# Neural-network predictions for possibly hypothetical materials (not calculations)

When orthorhombic LuWN₂ (space group #62) is calculated with ML-r2SCAN+rVV10, the minimum unscreened plasma energy over polarizations is 1.37 eV.

We ran ML-DFT-r2SCAN on trigonal Ag₂ScAlS₄ (space group #164) (temperature: 300 K) and found that its lattice thermal conductivity at a grain size of 100 nm is 2.85 W/m-K.

When Rb2PdO2 (space group Immm) is calculated with ML-DFT-r2SCAN, the highest polar LO phonon frequency is 575 1/cm.

We ran ML-r2SCAN+rVV10 on Si₀.₆₉B₀.₃₁O₁.₀₆N₀.₅₂ glass (remark: a learned potential made the glass) and found that its average cation CN is 3.64.

When monoclinic BaSm₂F₈ (space group #5) is calculated with ML-DFT-r2SCAN, the energy separation between the two highest valence bands is 0.027 eV.

We ran ML-DFT-r2SCAN on a (100)-oriented surface of cubic N₂AgSn (space group #225) and found that its mean tensile surface stress (τ11 + τ22)/2 is 1.50 N/m.

We ran ML-r2SCAN+rVV10 shifted to the HSE06 gap on monoclinic Cs₂Na₂CeS₄ (space group #12) and found that its optical anisotropy Δn (589 nm) is 0.220.

We ran ML-DFT-r2SCAN on monoclinic Ca₂In₂Sb (space group #12) and found that its imaginary permittivity ε″ at 633 nm is 19.3.

When Zr6Ni16Si7 (space group Fm-3m) is calculated with ML-DFT-r2SCAN, the Debye sound velocity vD is 4.24 km/s.

We ran ML-r2SCAN+rVV10 shifted to the HSE06 gap on Zn5Te4S (space group R3m) and found that its refractive index at 589 nm for light polarized along c is 2.93.

We ran ML-DFT-r2SCAN on CaCoZnSn2 (space group P4/nmm) and found that its fraction of incident sunlight absorbed by an opaque specimen is 45.4 %.

We ran ML-DFT-r2SCAN on cubic Ta₄Mn₃P₂Pt (space group #198) and found that its VLT (10 nm film) is 18.0 %.

When HfO₂-TiO₂-ZrO₂ glass (23 mol% TiO₂ and 3 mol% ZrO₂, balance HfO₂) is calculated with ML-r2SCAN with HSE06's shift (remark: a learned potential made the glass; this method failed a lab check), the n(633 nm) is 2.167.

When orthorhombic Sr₂CaP₂ (space group #36) is calculated with ML-r2SCAN+rVV10 and r2SCAN, the stabilisation energy of the electron polaron is 41 meV.

When tetragonal Ra₃GeO₅ (space group #140) is calculated with ML-DFT-r2SCAN, the hole Fröhlich coupling constant is 6.3.

We ran ML-DFT-r2SCAN on monoclinic Mg₂YNb₃N₆ (space group #12) and found that its reflectivity for light of wavelength 633 nm is 44.0 %.

When cubic Y₂HgS₄ (space group #227) (temperature: 300 K) is calculated with ML-DFT-r2SCAN, the anharmonic phonon linewidth as a percentage of phonon frequency (weighted by heat capacity) is 2.89.

When CaLaCrPd2Ru (space group Pnma) is calculated with ML-DFT-r2SCAN, the plasma frequency along the direction where it is lowest is 1.66 eV.

We ran ML-r2SCAN with HSE06 band edges on YIr₂ on 6H-SiC(0001) (remark: this method failed a lab check) and found that its p-SBH is 1.69 eV.

We ran ML-r2SCAN + SOC on triclinic Rb₂NbO₃ (space group #2) and found that its r2SCAN Eg w/ SOC is 1.60 eV.

We ran ML-DFT-HSE06 on Ge_Ga in cubic LiGaGe (space group #216) (remark: further charges may be stable) and found that its (0/+1) level's depth below the conduction band minimum is 0.00 eV.

We ran ML-r2SCAN+rVV10 shifted to the HSE06 gap on KLaS2 (space group R-3m) and found that its refractive index n (λ = 589 nm) is 2.23.

When the Sn₀.₁₂₅Ge₀.₈₇₅–In₀.₀₆₂₅Al₀.₈₇₅Ga₀.₀₆₂₅P heterointerface, strained to Ge (110) is calculated with ML-HSE06 + SOC, the predicted Eg(second layer) is 2.02 eV.

When monoclinic YBi₃O₆ (space group #13) (temperature: 300 K) is calculated with ML-r2SCAN+U, the isochoric heat capacity per unit volume is 2.13 MJ/(m³ K).

We ran ML-r2SCAN+rVV10 shifted to the HSE06 gap on monoclinic ZnInAlTe₂S₂ (space group #5) and found that its long-wavelength birefringence is 0.112.

We ran ML-DFT-r2SCAN on rhombohedral La₂CuAg₃Al₄ (space group #155) and found that its position of the lowest plasmon resonance is 12.2 eV.

When orthorhombic La₂PdAg (space group #38) is calculated with ML-DFT-r2SCAN, the Young's modulus of elasticity is 34.6 GPa.

When tetragonal Sr₅MgPd₄ (space group #123) is calculated with ML-DFT-r2SCAN (remark: probably metallic, and in good metals electrons carry most of the heat), the κph,min is 0.417 W/m-K.

When orthorhombic Sc₂GaN (space group #63) is calculated with ML-DFT-r2SCAN, the Fermi velocity vF (rms) is 4.14 ×10⁵ m/s.

We ran ML-DFT-HSE06 on monoclinic CaLaCrWO₆ (space group #7) and found that its density is 7.06 g/cm^3.

When a (110)-oriented surface of monoclinic ZnNbO₃F (space group #12) is calculated with ML-DFT-r2SCAN, the predicted surface gap is 3.98 eV.

We ran ML-DFT-r2SCAN on cubic Ca₆Sc₂Zn₅Si₆Ge₅ (space group #215) and found that its reflectivity at the dip wavelength is 44.7 %.